Estimates for ideal, clean interfaces

tetragonal NbGa3(001)/tetragonal LaCuOSe(102) junction / surrogate r2SCAN+rVV10 (remark: this method failed a lab check: work of separation) / work of separation per unit area: 1.16 J/m²
Na(110)/LiYF4(112) / surrogate r2SCAN+rVV10 (remark: this method failed a lab check: a work of adhesion's change between two substrates) / interface separation energy: 0.4 J/m²
P42/mnm TaO2(110) on P-3m1 TiTe2(0001) / surrogate r2SCAN+rVV10 / work of separation per unit area: 0.5 J/m²
cubic ThRh3(100)/tetragonal Pb2ZrTiO6(110) [perovskite (100)] junction / surrogate r2SCAN+rVV10 (remark: this method failed a lab check: work of separation) / work of separation per unit area: 2.64 J/m²
rhombohedral NaTmS2(10-14)/monoclinic Y2Si2O7(110) junction / surrogate r2SCAN+rVV10 / work of separation per unit area: 0.92 J/m²
tetragonal Y2BiO2(103)/cubic ZnSe(110) junction / surrogate r2SCAN+rVV10 (remark: this method failed a lab check: work of separation) / work of separation per unit area: 0.64 J/m²
Fm-3m Al(100) on I-43m Ca4Al6O13(100) / surrogate r2SCAN+rVV10 (remark: this method failed a lab check: work of separation) / work of separation per unit area: 0.74 J/m²
I4/mmm WSi2(001) on P6/mmm LaZn5(11-21) / surrogate r2SCAN+rVV10 / work of separation per unit area: 2.63 J/m²
orthorhombic CaBr2(010)/rhombohedral RbNdO2(10-14) junction / surrogate r2SCAN+rVV10 / work of separation per unit area: 0.36 J/m²
I41/amd CaCrO4(100) on Cmc21 Ag2GeS3(100) / surrogate r2SCAN+rVV10 / work of separation per unit area: 0.29 J/m²
P6/mmm TiB2(0001) on I4/mcm CoSn2(110) / surrogate r2SCAN+rVV10 / work of separation per unit area: 3.61 J/m²
hexagonal Ti3Al(20-21)/TiSi2(001) (Cmcm) junction / surrogate r2SCAN+rVV10 / work of separation per unit area: 3.64 J/m²
Nb(110) on TiAl-ended Ti3AlC(001) (antiperovskite structure) / surrogate r2SCAN+rVV10 (remark: this method has passed no lab check, and failed one on pairs that react) / interface separation energy: 3.41 J/m²
cubic FeNi3(110)/orthorhombic ThSe2(101) junction / surrogate r2SCAN+rVV10 (remark: this method failed a lab check: work of separation) / work of separation per unit area: 2.16 J/m²
orthorhombic Ni2Si(100)/orthorhombic Zr2Se(110) junction / surrogate r2SCAN+rVV10 / work of separation per unit area: 3.94 J/m²
HfO2(110) (Pca2_1)/tetragonal CuBS2(101) junction / surrogate r2SCAN+rVV10 / work of separation per unit area: 1.2 J/m²
Pm-3m NbO(100) on Pm-3m NbRh3(100) / surrogate r2SCAN+rVV10 / work of separation per unit area: 4.83 J/m²
cubic PrCd(100)/hexagonal Ti2AlC(0001) junction / surrogate r2SCAN+rVV10 / work of separation per unit area: 2.72 J/m²
monoclinic Pt6Si5(001)/cubic CsF(110) junction / surrogate r2SCAN+rVV10 (remark: this method failed a lab check: work of separation) / work of separation per unit area: 0.73 J/m²
cubic FeRh(100)/orthorhombic SrSnO3(010) junction / surrogate r2SCAN+rVV10 (remark: this method failed a lab check: work of separation) / work of separation per unit area: 3.31 J/m²
tetragonal Sn(110)/orthorhombic CrB(010) junction / surrogate r2SCAN+rVV10 / work of separation per unit area: 3.08 J/m²
rhombohedral CaCN2(01-12)/tetragonal CuAlS2(110) junction / surrogate r2SCAN+rVV10 / work of separation per unit area: 1.25 J/m²
Fm-3m RbH(110) on I4/mmm Ba2SnO4(001) / surrogate r2SCAN+rVV10 / work of separation per unit area: 0.45 J/m²
Pm-3m HfIr3(111) on F-43m AlAs(110) / surrogate r2SCAN+rVV10 (remark: this method failed a lab check: work of separation) / work of separation per unit area: 2.92 J/m²
hexagonal Hf5Al3N(10-10)/trigonal Co2AlSi2(01-11) junction / surrogate r2SCAN+rVV10 / work of separation per unit area: 3.18 J/m²
hexagonal K3P(10-10)/rhombohedral Ba3V2O8(0001) junction / surrogate r2SCAN+rVV10 / work of separation per unit area: 0.81 J/m²
Al3Sc(111) on AlPO4(10−12) (berlinite structure) / surrogate r2SCAN+rVV10 (remark: this method failed a lab check: a work of adhesion's change between two substrates) / interface separation energy: 0.79 J/m²
tetragonal MoB(001)/trigonal CaCd2Sb2(10-11) junction / surrogate r2SCAN+rVV10 (remark: this method failed a lab check: work of separation) / work of separation per unit area: 1.31 J/m²
P63/mmc Zr2InN(0001) on Pnma SrNbO3(010) / surrogate r2SCAN+rVV10 / work of separation per unit area: 2.8 J/m²
hexagonal La(0001)/cubic Ba2MgWO6(111) junction / surrogate r2SCAN+rVV10 (remark: this method failed a lab check: work of separation) / work of separation per unit area: 1.75 J/m²
hexagonal LiPd(0001)/tetragonal Sr4As2O(101) junction / surrogate r2SCAN+rVV10 (remark: this method failed a lab check: work of separation) / work of separation per unit area: 1.42 J/m²
Fd-3m LuRh2(110) on R-3c TeO3(01-12) / surrogate r2SCAN+rVV10 (remark: this method failed a lab check: work of separation) / work of separation per unit area: 4.93 J/m²